According to ML-r2SCAN with HSE06 band edges, interstitial nitrogen (Nᵢ) in barium vanadium nitride Ba₂VN₃ (No. 15) (in the growth that favours it most) (remark: further charges may be stable) has a defect formation energy E^f for a mid-gap Fermi level of 1.75 eV. According to an ML model of the study of a defect (r2SCAN, against HSE06's band edges), a copper interstitial (Cuᵢ) in indium gallium oxide In₃GaO₆ (No. 206) (remark: further charges may be stable) has a ΔH_f of the defect at E_F = E_VBM + E_g/2 in its most favorable growth limit of 1.11 eV. According to ML-r2SCAN with HSE06 band edges, Sb vacancy in CsNaLi2SbAs (P21/m) (in the growth that favours it most) (remark: further charges may be stable) has a defect formation energy E^f for a mid-gap Fermi level of 0.88 eV. According to an ML model of the study of a defect (r2SCAN, against HSE06's band edges, with one trapped carrier's self-interaction removed), Ni on Zr's site in ZrTiO3 (Ibca) (remark: further charges may be stable) has a ΔH_f of the defect at E_F = E_VBM + E_g/2 in its most favorable growth limit of 1.42 eV. At the ML-r2SCAN+rVV10 with HSE06 band edges level, a substitutional carbon impurity at the arsenic site (C_As) in barium strontium arsenide Ba₂Sr₃As₄ (No. 14) (in the growth that favours it most) (remark: further charges may be stable) shows a defect formation energy E^f for a mid-gap Fermi level of 3.43 eV. According to an ML model of the study of a defect (r2SCAN, against HSE06's band edges), a hydrogen interstitial (Hᵢ) in CaMgN₄O₁₂ (No. 60) (remark: further charges may be stable) has a ΔH_f of the defect at E_F = E_VBM + E_g/2 in its most favorable growth limit of 1.44 eV. According to ML-r2SCAN with HSE06 band edges, a substitutional tellurium impurity at the oxygen site (Te_O) in SrSeO₃ (strontium selenite) (No. 11) (in the growth that favours it most) (remark: further charges may be stable) has a defect formation energy E^f for a mid-gap Fermi level of 4.18 eV. According to ML-r2SCAN+rVV10 with HSE06 band edges, a substitutional zinc impurity at the tellurium site (Zn_Te) in PbTe (lead telluride) (No. 225) (in the growth that favours it most) (remark: further charges may be stable) has a defect formation energy E^f for a mid-gap Fermi level of 1.61 eV. At the ML-r2SCAN with HSE06 band edges level, oxygen on the fluorine site (O_F) in AcOF (actinium oxyfluoride) (No. 14) (in the growth that favours it most) (remark: further charges may be stable) shows a defect formation energy E^f for a mid-gap Fermi level of -0.86 eV. According to ML-r2SCAN with HSE06 band edges, niobium on the vanadium site (Nb_V) in niobium vanadium oxide NbVO₅ (No. 14) (in the growth that favours it most) (remark: further charges may be stable) has a defect formation energy E^f for a mid-gap Fermi level of 0.72 eV. According to ML-r2SCAN+rVV10 with HSE06 band edges, barium on the gallium site (Ba_Ga) in barium lanthanum gallium selenide Ba₂LaGaSe₅ (No. 2) (in the growth that favours it most) (remark: further charges may be stable) has a defect formation energy E^f for a mid-gap Fermi level of 2.23 eV. At the ML-r2SCAN+rVV10 with HSE06 band edges level, an arsenic vacancy (V_As) in SbAs₃Te₆ (No. 8) (in the growth that favours it most) (remark: further charges may be stable) shows a defect formation energy E^f for a mid-gap Fermi level of 0.08 eV.